Estimates, from a fitted model

Columns: ML-estimated forbidden gap [eV]; ML-estimated atomic volume [Å³]
O4PTa [P4_2/mnm, no. 136], 3.3, 12.44
La3BS3O3, 2.7, 18.55
As3Be4Na, 1.4, 16.12
EuGeHgS4, 2.3, 24.2
As2Se5Sr2, 1.5, 27.2
Eu4S7, 1.6, 21.9
Ag2MgSe4Sn [I222, no. 23], 1.6, 26.7
OC2Cs0.1N2.9, 3.5, 12.89
H2O13Sn6, 3.7, 11.24
Ba4Cs2.7Rb0.3C3O9F5, 5.9, 18.20
CdCuFSe, 1.9, 16.64
Sb2Se1.94S1.06, 1.3, 26.1
BiCa3O12P3, 4.1, 12.86
Mg0.6Sr2.4BiN, 0.77, 26.4
Sn0.69Fe0.31Se, 0.71, 24.3
CaAlCrO4 [Imma], 3.4, 10.80